Surrogate-model predictions

- film of V3B4 (001) [Immm] on YB2 (11-20) [P6/mmm]: ML-estimated r2SCAN+rVV10 work of separation 3.8 J/m^2
- Pmc21 AlGaN2(100) [wurtzite (11-20)] on Pnma Ca2GeO4(010): ML-estimated r2SCAN+rVV10 work of separation 1.7 J/m^2
- film of Mo2N (001) [I4_1/amd] on BaZrO3 (100) [Pm-3m]: ML-estimated r2SCAN+rVV10 (remark: this method failed a lab check: work of separation) work of separation 2.8 J/m^2
- film of Ti2O (01-11) [P-3m1] on InS (101) [Pnnm]: ML-estimated r2SCAN+rVV10 (remark: this method failed a lab check: work of separation) work of separation 2.3 J/m^2
- film of Ba3SnO (100) [Pm-3m] on NbAs (001) [I4_1md]: ML-estimated r2SCAN+rVV10 work of separation 2.1 J/m^2
- film of Rh2S3 (010) [Pbcn] on ScNiSb (110) [F-43m]: ML-estimated r2SCAN+rVV10 work of separation 2.5 J/m^2
- film of Cu3Ge (100) [Pmmn] on Cr3C (010) [Pnma]: ML-estimated r2SCAN+rVV10 work of separation 4.4 J/m^2
- film of Pb2OClF (001) [Cmme] on GaAs (110) [F-43m]: ML-estimated r2SCAN+rVV10 work of separation 0.7 J/m^2
- film of Cu6Sn5 (110) [C2/c] on TiAl (101) [P4/mmm]: ML-estimated r2SCAN+rVV10 work of separation 2.7 J/m^2
- film of NiAs (10-10) [P6_3/mmc] on Li2S (111) [Fm-3m]: ML-estimated r2SCAN+rVV10 (remark: this method failed a lab check: work of separation) work of separation 0.4 J/m^2
- Pm-3m TiRu(111) on I4/mcm KInTe2(100): ML-estimated r2SCAN+rVV10 (remark: this method failed a lab check: work of separation) work of separation 2.4 J/m^2
- film of Ta2AlC (0001) [P6_3/mmc] on Yb3Si5 (10-11) [P-62m]: ML-estimated r2SCAN+rVV10 work of separation 3.7 J/m^2